# Machine-learning estimates for real and hypothetical materials (not first-principles results)

Within ML-r2SCAN with spin–orbit coupling, K2Cd2OS2 (C2/m) is found to have a spin-splitting parameter α of the valence band of 0.0000 eV Å. La3Cu3Au (Cmcm, no. 63) was studied in ML-r²SCAN, where its ε2 at 3 eV excluding the intraband (Drude) term equals 8.1.